These calculated values have been blurred a little, so none is exact.

For the Si-on-Si0.75Ge0.25(001) heterojunction with Pb incorporated on an interfacial Ge or Si lattice site (1.66·10¹⁴ at./cm²) (remark: the alloy is an ordered stand-in), the shift of the band offsets (Si less Si0.75Ge0.25) at the approximate hybrid DFT (HSE06) level of theory is 0.00 eV.
If you need the electron barrier from the lower sheet into the upper for PbI2 on BiITe, approximate r²SCAN+rVV10 with HSE06 band edges gives 0.42 eV.
Applied to a vacancy of Al next to a vacancy of O in theta-Al2O3 (C2/m) (remark: v_Al(-3) may not be converged), approximate DFT (r2SCAN) gives the binding energy (positive if they attract) (v_Al(-3) + v_O(+1) → v_Al–v_O(-2)) as about 2.5 eV.
The short answer is that the approximate r²SCAN (Ansatz, on VASP's structure) segregation energy from the bulk for As_Si in the film at the a-Y0.33Si0.67/Si interface (sample 4, site 3, neighbors: 3 Y, 3 Si) is -1.09 eV.
